Values estimated by a neural network for real and hypothetical materials (not calculations):

Fm-3m CaF2(110) on I4/mmm Ba2ZnN2(001); ML-r²SCAN+rVV10 (remark: this method failed a lab check); work of separation 0.86 J/m2
WO₃(001)/CuInTe₂(110) stack; ML-r²SCAN+rVV10 (remark: this method failed a lab check); work of separation 0.40 J/m2
Cu₃Sn(100)/HfO₂(011) [Pbca] stack; ML-r²SCAN+rVV10 (remark: this method failed a lab check); work of separation 1.02 J/m2
SiGe(110)/Ba₂ZnO₃(001) stack; ML-r²SCAN+rVV10 (remark: this method failed a lab check); work of separation 1.49 J/m2